Estimates from a network trained on simulations:

Formula	Functional	Remark	Rigid work of separation [J/m^2]
SiO₂ with an Ir₃W overlayer	ML-r²SCAN	a learned potential made the glass	0.77
HfO₂ with a Ti₃La overlayer, with 2 interfacial O atoms per nm²	ML-r²SCAN	a learned potential made the glass	3.54
largely disordered Hf3Fe on amorphous HfO2	ML-r²SCAN	a learned potential made the glass	4.11
ZrO₂ with a Pd₃Ba overlayer	ML-r²SCAN	a learned potential made the glass	1.67
Ru3Cd on amorphous ZrO2	ML-r²SCAN	a learned potential made the glass	0.99
Al₂O₃ with a crystalline Mo₃TiN₄ overlayer	ML-r²SCAN	a learned potential made the glass	1.44
HfSiO₄ with a crystalline W₃TaN₄ overlayer	ML-r²SCAN	a learned potential made the glass	0.75
crystalline MoTc on amorphous Al2O3	ML-r²SCAN	a learned potential made the glass	2.25
Al₂O₃ with a W₃Al overlayer	ML-r²SCAN	a learned potential made the glass	2.00
crystalline Zr3Hf on amorphous Al2O3 with 2 O/nm² between them	ML-r²SCAN	a learned potential made the glass	3.37
HfSiO₄ with a Mg₃Hf overlayer	ML-r²SCAN	a learned potential made the glass	1.41
HfSiO₄ with a WMo overlayer	ML-r²SCAN	a learned potential made the glass	1.75
V3Bi on amorphous HfSiO4 with 7 O/nm² between them	ML-r²SCAN	a learned potential made the glass	1.24
ZrO₂ with a Sc₃Ir overlayer	ML-r²SCAN	a learned potential made the glass	4.16
HfO₂ with a Re₃Ta overlayer	ML-r²SCAN	a learned potential made the glass	3.16
SiO₂ with a Pd₃Y overlayer	ML-r²SCAN	a learned potential made the glass	1.25